Estimates, from a fitted model

Likewise, La₆AlSiC₄ possesses an ML-estimated shear modulus of 46 GPa. As discussed, the ML-estimated rigidity modulus of Gd₀.₁Al₀.₉HO₂ is 36.4 GPa.